Rough figures, taken from calculations and perturbed at random.

With approximate r2SCAN meta-GGA, the upper bound on the 3D migration barrier for interstitial sodium diffusion in garnet Al5Y3O12 (Ia-3d, 1+ charge state) is about 0.40 eV.
With approximate r2SCAN meta-GGA, the upper bound on the 3D migration barrier for interstitial carbon diffusion in monoclinic ZrO2 (P21/c, 2- charge state) is 1.81 eV.
For reference, the approximate r2SCAN meta-GGA upper bound on the 3D migration barrier for interstitial ruthenium diffusion in zircon-type HfSiO4 (I41/amd, 2+ charge state) (remark: At the highest saddle the closed shell isn't the lowest electronic state; If the spin changes on the way, to 2 unpaired electrons, the barrier in r2SCAN could be as low as 1.84 eV; If the spin changes on the way, to 2 unpaired electrons, the barrier in HSE06 could be as low as 1.96 eV) is 3.78 eV.
Within the approximate r2SCAN meta-GGA approximation, the upper bound on the 3D migration barrier for Ag migration by the interstitial mechanism in YF3 (Pnma, orthorhombic, charge 0, unpaired electrons: 1) takes the value about 0.9 eV.
The approximate r2SCAN meta-GGA number for the upper bound on the 3D migration barrier of interstitial beryllium diffusion in orthorhombic Si2N2O (Cmc21, 2+ charge state) is about 4.1 eV.
Approximate r2SCAN meta-GGA puts the upper bound on the 3D migration barrier for interstitial vanadium diffusion in rutile GeO2 (P42/mnm, 2+ charge state, unpaired electrons: 3) at 1.4 eV.
